Bear in mind that Ge4Pt13 has an ML-estimated energy of formation of -0.37 eV/atom.